Surrogate-model predictions

formula, space group, case, functional, remark, result
wurtzite GaN, -, "nearest-neighbor pair of an extra, interstitial Ga atom and a Hf_Ga substitution", ML-predicted HSE06, shallow levels aren't counted, +4/+2 level relative to the VBM 1.52 eV
monoclinic HfO2, -, interstitial Be next to interstitial Hf, ML-HSE06, shallow levels aren't counted, ε(+1/0) referenced to the valence band edge 4.65 eV
monoclinic ZrO2, -, C on O's site next to P on Zr's site, estimated HSE06, shallow levels aren't counted, location of ε(+7/+5) above the valence band edge 1.78 eV
diamond cubic Si, Fd-3m, Ag_Si-Si_i complex, surrogate HSE06, shallow levels aren't counted, E(+1/0) − E_VBM 0.67 eV
low quartz (SiO2), -, complex of one Ag atom in place of a host Si atom and a single Fe interstitial at nearest-neighbour separation, estimated HSE06, shallow levels aren't counted, 0/-1 thermodynamic level (from VBM) 2.66 eV
zinc-blende SiGe, -, "nearest-neighbour pair of Sn at a site normally held by Ge and the N_i defect, an ordered alloy", estimated HSE06, shallow levels aren't counted, ε(+1/0) referenced to the valence band edge 0.2 eV
4H-SiC, P63mc, B_Si-N_i pair, surrogate HSE06, shallow levels aren't counted, location of ε(+1/0) above the valence band edge 0.85 eV
bixbyite Sc2O3, -, C in place of one Sc atom paired with a Ti atom occupying a Sc site, estimated HSE06, shallow levels aren't counted, energy of the 0/-1 transition above the valence band top 4.14 eV
MgO, Fm-3m, interstitial H atom as a nearest neighbour of Ag substituting for Mg, surrogate HSE06, shallow levels aren't counted, +2/+1 charge-state transition energy above the VBM 0.16 eV
hexagonal La2O3, -, Fe atom at an interstitial site beside Zn substituting for La, ML-HSE06, shallow levels aren't counted, ε(-1/-3) referenced to the valence band edge 4.76 eV
InGaZnO4, P2/m, "single Mn atom replacing In and the V_In defect on neighbouring sites, an ordered alloy", ML-predicted HSE06, shallow levels aren't counted, thermodynamic -2/-3 level above the valence band 2.1 eV
rhombohedral LaAlO3, -, Ti replacing a La atom beside P at a La site, ML-HSE06, shallow levels aren't counted, transition level above valence band (0/-2) 4.09 eV
β-Si3N4, -, nearest-neighbor pair of a C_i interstitial and Sn substituting for Si, ML-predicted HSE06, shallow levels aren't counted, E(-1/-2) − E_VBM 3.78 eV
cubic GaSb, -, nearest-neighbor pair of Te replacing a Sb atom and a Ge_Ga substitution, ML-predicted HSE06, shallow levels aren't counted, transition level above valence band (+2/0) 0.53 eV
anatase TiO2, -, complex of Al substituting for Ti and a Be_Ti substitution, ML-predicted HSE06, shallow levels aren't counted, E(+1/0) − E_VBM 0.93 eV
HfSiO4, I41/amd, Re on the Si sublattice and B on the Si sublattice on neighbouring sites, ML-estimated HSE06, shallow levels aren't counted, ε(-1/-2) above the valence band maximum 5.84 eV
C-type Y2O3, -, Mg_Y-Sb_Y complex, estimated HSE06, shallow levels aren't counted, location of ε(-1/-3) above the valence band edge 4.97 eV
corundum (Al2O3), -, Ge substituting for Al paired with S on the O site, estimated HSE06, shallow levels aren't counted, ε(+5/+3) referenced to the valence band edge 0.09 eV
"zircon, ZrSiO4", -, Si atom at an interstitial site beside a Mg_Zr substitution, estimated HSE06, shallow levels aren't counted, transition level above valence band (+2/0) 4.28 eV
wurtzite AlN, -, indium on the aluminum site beside a carbon atom occupying an aluminum site, estimated HSE06, shallow levels aren't counted, transition level above valence band (-3/-5) 5.56 eV
orthorhombic Si2N2O, -, nearest-neighbor pair of Ti in place of one Si atom and Mo replacing a Si atom, estimated HSE06, shallow levels aren't counted, ε(+1/0) referenced to the valence band edge 2.36 eV
zinc-blende ZnS, F-43m, Re at a site normally held by Zn as a nearest neighbour of substitutional C on the Zn site, estimated HSE06, shallow levels aren't counted, -1/-2 charge-state transition energy above the VBM 3.21 eV
zinc-blende InP, -, O_P-Cu_i pair, ML-HSE06, shallow levels aren't counted, E(+1/0) − E_VBM 0.94 eV
bixbyite In2O3, -, Ca on In's site next to Ga on In's site, ML-HSE06, shallow levels aren't counted, +1/0 thermodynamic level (from VBM) 0.42 eV
cubic BAs, -, complex of Na replacing a B atom and interstitial N, ML-HSE06, shallow levels aren't counted, transition level above valence band (-1/-2) 1.56 eV
zinc-blende AlAs, -, N_As-Sb_Al pair, ML-estimated HSE06, shallow levels aren't counted, +1/0 ionization level above the VBM 0.93 eV
C, Fd-3m, nearest-neighbour pair of an extra Be atom between lattice sites and Ag on the C sublattice, ML-estimated HSE06, shallow levels aren't counted, "-1/-2 level, VBM-referenced 4.11 eV"
germanium, -, silicon on the germanium site beside manganese substituting for germanium, ML-estimated HSE06, shallow levels aren't counted, ε(0/-1) referenced to the valence band edge 0.57 eV
beta-Ga2O3, -, Sr at a site normally held by Ga and a single Zn atom replacing Ga side by side, estimated HSE06, shallow levels aren't counted, thermodynamic charge transition level (+1/0) from the valence band 0.67 eV
h-BN, P63/mmc, Na_i defect with Ca at a site normally held by B as its nearest neighbour, ML-HSE06, shallow levels aren't counted, transition level above valence band (+1/0) 1.18 eV
HfZrO4, Pc, "N on O's site next to Ti on Zr's site, an ordered alloy", surrogate HSE06, shallow levels aren't counted, E(+3/+1) − E_VBM 1.98 eV
rutile SnO2, -, Cd on Sn's site next to Hf on Sn's site, ML-HSE06, shallow levels aren't counted, 0/-1 thermodynamic level (from VBM) 0.88 eV